Machine-learning estimates, not calculations

| compound | theory | remark | W_sep [J/m2] |
|---|---|---|---|
| hexagonal Co(10-11)/tetragonal AgGaTe2(110) interface | ML-predicted r2SCAN+rVV10 | this method failed a lab check: work of separation | 1.78 |
| Fddd TiSi2(010) on P6/mmm SrPd5(10-10) | ML-predicted r2SCAN+rVV10 | - | 4.25 |
| orthorhombic Fe3C(010)/hexagonal HfB2(11-20) interface | ML-predicted r2SCAN+rVV10 | - | 4.08 |
| orthorhombic NiGe(011)/tetragonal TaRu(111) interface | ML-predicted r2SCAN+rVV10 | - | 3.87 |
| orthorhombic Ge2ON2(110)/tetragonal CaWO4(001) interface | ML-predicted r2SCAN+rVV10 | - | 1.53 |
| P63/mmc NiSb(0001) on Fm-3m Pb(110) | ML-predicted r2SCAN+rVV10 | - | 2.28 |
| cubic Mo(110)/cubic ZnS(100) interface | ML-predicted r2SCAN+rVV10 | this method failed a lab check: work of separation | 2.54 |
| hexagonal Ru(10-10)/orthorhombic Nb5B6(010) interface | ML-predicted r2SCAN+rVV10 | - | 5.55 |